Bi10V3Al7Sr9S28O14 (P21/m) by ML-r²SCAN (remark: without LO-TO splitting) -> highest Γ-point phonon frequency 923 cm-1
diamond-structured C(111) covered by Pb(111) by ML-r2SCAN+rVV10 with HSE06 band edges -> n-SBH 3.77 eV
CoScMnO4 (P-1), at 300 K by ML-r2SCAN+U -> isotopically pure κph 9.9 W/mK
In0.5Ga0.5As0.5P0.5/GaSb0.6875As0.3125 on a (001) InP substrate by ML-HSE06 + SOC (remark: this method failed a lab check) -> hole barrier from In0.5Ga0.5As0.5P0.5 into GaAs0.3125Sb0.6875 -0.68 eV
RhGaBr6 (C2) by ML-r2SCAN+U+rVV10 -> effective mass of electrons 2.22 m₀
Y2Ni3PtGe4 (P-4m2), (001) surface by ML-r²SCAN -> electron work function 3.47 eV
amorphous Zr44Y33Fe23 oxide by ML-r2SCAN+rVV10 (remark: a learned potential made the glass) -> Young's modulus E 122 GPa
Ag27Se40Te33 glass by ML-r2SCAN+rVV10 (remark: a learned potential made the glass) -> Young's modulus E 29.3 GPa
single-layer MoTe2/MoSi2(110) interface by ML-r2SCAN+rVV10 with HSE06 band edges (remark: this method failed a lab check) -> n-SBH 0.51 eV
monolayer α-In2Se3 (octahedral In down) on 1T-TaS2 by ML-r2SCAN+rVV10 with HSE06 band edges (remark: this method failed a lab check) -> n-SBH 0.01 eV
famatinite-type In0.25Ga0.75N, (102) slab by ML-r²SCAN -> surface energy 1.83 J m⁻²
La4MgAgZn2 (R-3m), (11-20) surface by ML-r²SCAN -> electron work function 3.15 eV